Values estimated by a neural network for materials that may not exist.

When La2Fe3O6 (C2/m) is calculated with ML-HSE06 hybrid DFT, the estimated band gap is 2.29 eV.
We ran ML-HSE06 with spin-orbit coupling where it matters, averaged at 300 K, over all directions on Hg2CdMgSe4 (I-4, no. 82) (carriers: both) and found that its ⟨m_h*⟩ (HSE06) is 0.77 mₑ.
When the (0001) surface of PdTi2GeTe2 (R-3m) is calculated with ML-r2SCAN meta-GGA, the E_vac − E_F is 5.07 eV.
We ran ML-r2SCAN+U on Sm2Mn2O7 (Fd-3m) and found that its shear modulus is 112 GPa.